# Estimates from a network trained on simulations for real and hypothetical materials

[ML-DFT (r2SCAN)] Cr₄In₈Se₉S₉ (space group Cm, No. 8): mean κ_lat at 300 K with no phonon–isotope scattering (r2SCAN phonon BTE) = 3.7 W/(m K)